{"formula": "AgH2As3O9", "sg": "P-1, #2", "xc": "ML-r2SCAN", "electron effective mass m* [mₑ]": 0.46}
{"formula": "PdGa5/InGaAs2(110) Schottky contact", "xc": "ML-r2SCAN", "interfacial energy [J/m^2]": 0.47}
{"formula": "SrLa3Mn12Pd8", "sg": "P21, #4", "xc": "ML-r2SCAN", "bare plasma frequency ωpl [eV]": 1.62}
{"formula": "BaLu2O4", "sg": "Pnma, #62", "case": "neutral O vacancy, O-rich limit", "xc": "ML-r2SCAN", "E_f [eV]": 6.98}
{"formula": "MgSc3Sb2Ir3S13", "sg": "P21", "xc": "ML-HSE06", "electronic part of the relative permittivity (εel)": 8.8}
{"formula": "amorphous Ge32Sn13Zn42Se13", "xc": "ML-r²SCAN with HSE06's shift", "remark": "a learned potential made the glass; this method failed a lab check", "estimated Eg (Tauc) [eV]": 0.67}
{"formula": "KUSbO6", "sg": "Ima2, #46", "case": "V_O migration, ion charge: -2, path: the easiest", "xc": "ML-HSE06 on a learned potential's paths", "E_mig [eV]": 0.80}
{"formula": "In3Hg3TeP3S2", "sg": "Pmc21, #26", "xc": "ML-r²SCAN+rVV10", "modulus of elasticity in shear [GPa]": 19.3}
{"formula": "KNbN2", "sg": "R-3m, #166", "case": "(10-14) slab", "xc": "ML-r²SCAN+rVV10", "ionization potential (IP) [eV]": 3.27}
{"formula": "amorphous Si23.9Zn10.4Sc3O62.7", "xc": "ML-r2SCAN", "remark": "a learned potential made the glass", "form. energy [eV atom⁻¹]": -2.75}
{"formula": "amorphous Ge26.3Hf4.1La2.4Zn1.4O65.8", "xc": "ML-r2SCAN", "remark": "a learned potential made the glass", "εs": 9.2}
{"formula": "Tl5BrCl4", "sg": "R-3m, #166", "xc": "ML-r²SCAN+rVV10", "remark": "without LO-TO splitting", "highest phonon wavenumber at q = 0 (without LO–TO splitting) [cm⁻¹]": 159}
{"formula": "amorphous B2O3 on SiGe", "xc": "ML-r²SCAN with hybrid band edges", "remark": "a learned potential made the glass; this method failed a lab check", "conduction band discontinuity (insulator minus the semiconductor) [eV]": 4.17}
{"formula": "amorphous La15Si13.8Al7.9Ti2.8O46.6N13.9", "xc": "ML-r2SCAN", "remark": "a learned potential made the glass", "estimated gap with tail states [eV]": 2.88}
{"formula": "MgS0.8125Se0.1875/In0.1875Ga0.8125As0.9375P0.0625 on Ge(110)", "xc": "ML-HSE06 + spin-orbit coupling", "remark": "this method failed a lab check", "valence band discontinuity ΔEv (positive if higher in the first layer) [eV]": -2.35}
{"formula": "BeSiAs2", "sg": "I-42d", "case": "(001) surface, from the bulk band edges", "xc": "ML-r2SCAN", "ionization potential (IP) [eV]": 5.56}